Estimates for ideal, clean interfaces

When the hexagonal ZrB₂(0001)/cubic ZrO₂(111) interface is calculated with surrogate r2SCAN+rVV10 (remark: this method failed a lab check: work of separation), the work of separation is 2.26 J/m2.

We ran surrogate r2SCAN+rVV10 on P4/mbm Nb3B2(110) on I41/a BaAu2O4(112) (remark: this method failed a lab check: work of separation) and found that its work of separation is 6.26 J/m2.

When F-43m HfPdSn(110) on Pnma GeSe(100) is calculated with surrogate r2SCAN+rVV10, the work of separation is 1.29 J/m2.

When the bcc Mo(100)/B₂₇-TiB(001) interface is calculated with surrogate r2SCAN+rVV10, the work of separation is 7.09 J/m2.

When the cubic LaCd(110)/rhombohedral MgTiO₃(011̄2) interface is calculated with surrogate r2SCAN+rVV10 (remark: this method failed a lab check: work of separation), the work of separation is 1.42 J/m2.

When P-3m1 NiTe2(0001) on Fm-3m Pb(111) is calculated with surrogate r2SCAN+rVV10, the work of separation is 0.79 J/m2.

When the monoclinic HfZrO₄(001) [ferroelectric hafnia (100)]/rhombohedral B(011̄2) interface is calculated with surrogate r2SCAN+rVV10, the work of separation is 2.98 J/m2.

We ran surrogate r2SCAN+rVV10 on Mg(0001) in contact with polar orthorhombic hafnia-structured HfO₂(210) (remark: this method failed a lab check: a work of adhesion's change between two substrates) and found that its work of separation is 1.15 J/m2.

When the orthorhombic Ca₂SiO₄(100)/SiO₂(100) (P4₁2₁2) interface is calculated with surrogate r2SCAN+rVV10, the work of separation is 3.08 J/m2.

When the cubic YZn(111)/hexagonal ZrNi₃(0001) interface is calculated with surrogate r2SCAN+rVV10, the work of separation is 3.64 J/m2.

When R-3m KPrO2(10-14) on P42/nmc ZrO2(001) is calculated with surrogate r2SCAN+rVV10, the work of separation is 1.1 J/m2.

We ran surrogate r2SCAN+rVV10 on the trigonal IrGe₄(0001)/orthorhombic NbB(010) interface and found that its work of separation is 4.06 J/m2.

We ran surrogate r2SCAN+rVV10 on P-6m2 LiPd(10-10) on P42/mnm SnO2(100) (remark: this method failed a lab check: work of separation) and found that its work of separation is 1.8 J/m2.

When the TaN(112̄0) (P6̄2m)/orthorhombic Te₂SO₇(010) interface is calculated with surrogate r2SCAN+rVV10 (remark: this method failed a lab check: work of separation), the work of separation is 0.4 J/m2.

When the hexagonal ZnS(101̄0)/cubic Xe(111) interface is calculated with surrogate r2SCAN+rVV10, the work of separation is 0.18 J/m2.

We ran surrogate r2SCAN+rVV10 on the rhombohedral Ti₂O₃(112̄0)/tetragonal CrO₂(100) interface and found that its work of separation is 3.87 J/m2.

We ran surrogate r2SCAN+rVV10 on P6/mmm YbSi2(11-21) on Fm-3m LaTe(100) and found that its work of separation is 1.51 J/m2.

When the orthorhombic Y₄C₅(010)/rhombohedral Pd₂₀Te₇(112̄0) interface is calculated with surrogate r2SCAN+rVV10, the work of separation is 2.83 J/m2.

We ran surrogate r2SCAN+rVV10 on the orthorhombic HfSi(001)/hexagonal V₂AlC(0001) interface and found that its work of separation is 4.12 J/m2.

We ran surrogate r2SCAN+rVV10 on Li(110) in contact with Ta₂B(101) (remark: this method has passed no lab check, and failed one on pairs that react) and found that its work of separation is 2.31 J/m2.

We ran surrogate r2SCAN+rVV10 on Bi(0001) in contact with Li₃PO₄(010) (remark: this method failed a lab check: a work of adhesion's change between two substrates) and found that its work of separation is 0.26 J/m2.

We ran surrogate r2SCAN+rVV10 on P63/mmc PdTe(10-10) on P63/mmc Cr2AlC(10-10) and found that its work of separation is 1.36 J/m2.

We ran surrogate r2SCAN+rVV10 on the orthorhombic SrHfO₃(010)/ilmenite-type CaSnO₃(011̄2) interface and found that its work of separation is 2.67 J/m2.

When the fcc Al(111)/orthorhombic Si₂CN₄(100) interface is calculated with surrogate r2SCAN+rVV10 (remark: this method failed a lab check: work of separation), the work of separation is 1.33 J/m2.

We ran surrogate r2SCAN+rVV10 on the β-Ta₂N(112̄1̄)/tetragonal Nb₃B₂(111) interface and found that its work of separation is 5.07 J/m2.

We ran surrogate r2SCAN+rVV10 on P6/mmm AlB2(10-11) on P63/mmc WB2(0001) and found that its work of separation is 5.27 J/m2.

When the columbite MgNb₂O₆(010)/SiO₂(100) (I4̄2d) interface is calculated with surrogate r2SCAN+rVV10, the work of separation is 1.56 J/m2.

When the A15 Nb₃Au(100)/β-Mo₂N(001) interface is calculated with surrogate r2SCAN+rVV10, the work of separation is 3.87 J/m2.

We ran surrogate r2SCAN+rVV10 on the trigonal Ti₂O(0001)/hexagonal InGaO₃(0001) interface (remark: this method failed a lab check: work of separation) and found that its work of separation is 4.47 J/m2.

We ran surrogate r2SCAN+rVV10 on the CsCl-type NdCd(110)/orthorhombic V₂MoO₈(010) interface (remark: this method failed a lab check: work of separation) and found that its work of separation is 3.46 J/m2.

We ran surrogate r2SCAN+rVV10 on P-31c Ti3O(0001) on P41212 SiO2(101) (remark: this method failed a lab check: work of separation) and found that its work of separation is 3.43 J/m2.

When the cubic ScSb(100)/tetragonal Ca₂ZnN₂(001) interface is calculated with surrogate r2SCAN+rVV10 (remark: this method failed a lab check: work of separation), the work of separation is 0.72 J/m2.